Surrogate-model predictions

| formula | symmetry | system | functional | energy barrier for diffusion (excluding formation) [eV] |
|---|---|---|---|---|
| SiC | P63mc | Cr on the C site paired with a C vacancy, q = 0, 4H | ML-HSE06 | 5.37 |